Approximate values from a learned model for known or invented materials (not first-principles results)

an ML model of the study of a defect (r2SCAN, against HSE06's band edges) run on Ga6O14Sr5 [P2_1/c, no. 14], Sb_Ga (remark: further charges may be stable) finished: defect's formation energy in mid-gap, under the growth that favours it = 0.85 eV
ML-r2SCAN with HSE06 band edges run on Mn3O8Zr [P-1, no. 2], O_i, in the growth regime where the defect forms most readily (remark: further charges may be stable) finished: formation energy with Fermi level in mid gap = 2.99 eV